# Neural-network predictions for possibly hypothetical materials

Calculations on amorphous Ti19.2Zr10.8Si8.5O30.8N30.8 with ML-r2SCAN+rVV10 (remark: a learned potential made the glass) yield a tensile modulus of 153 GPa.
Calculations on Sn migration by the vacancy mechanism in Sn8Sb3 [R-3m] (path: the easiest) with ML-r2SCAN on a learned potential's paths yield an activation energy for migration of 0.47 eV.
With ML-r²SCAN, we obtain for the (010) facet of CuFe2O2(VO4) [C2/c, no. 15] an ionisation energy of 5.59 eV.
With ML-r2SCANh, we obtain for Cs2Ca2Zn3Te2C4O18 [I-42m] an estimated bandgap of 4.63 eV.
Calculations on the 1L-SnSe2/Pb(110) interface with ML-r2SCAN+rVV10 with HSE06 band edges (remark: this method failed a lab check) yield an n-type SBH of 0.05 eV.
With ML-HSE06+SOC, we obtain for the interface of AlP0.3125As0.6875 with Si, coherently strained to (001)-oriented Si0.5Ge0.5 (remark: this method failed a lab check) a conduction band lineup (Si measured from AlAs0.6875P0.3125) of -0.38 eV.
With ML-r²SCAN, we obtain for Li2ThP2 [C2, no. 5] (T = 300 K) a monoisotopic lattice thermal conductivity of 4.3 W/m-K.
With ML-r2SCAN+rVV10, we obtain for the 1L-WSSe (Se side down)/Cu(100) interface a work of adhesion W_adh for rigid separation of 0.83 J m⁻².